ML-r²SCAN predicts that GaHS$_{2}$ in Pm, no. 6 has a modulus of rigidity of 12 GPa.
ML-r2SCAN+rVV10 gives the (111) surface of Yb3FeC4 in C2/m a WF of 2.9 eV.
ML-r2SCAN+rVV10 gives As$_{2}$Ti$_{2}$Zn$_{5}$ in Immm, no. 71 an estimated E$_{gap}$ of 0.0 eV.
ML-r2SCAN+rVV10 with HSE06 band edges gives Pmn2$_{1}$ Ag$_{3}$AsS$_{4}$(010)/C222$_{1}$ Y$_{3}$VO$_{7}$(110) a valence band offset E$_{v}$(Ag$_{3}$AsS$_{4}$) − E$_{v}$(Y$_{3}$VO$_{7}$) of 1.5 eV.